Estimates for ideal, clean interfaces

1. tetragonal TaRu (110) with a tantalum nitride (11$\bar{2}$0) [P$\bar{6}$m2] overlayer: surrogate r²SCAN+rVV10 W$_{sep}$ 4.4 J m⁻²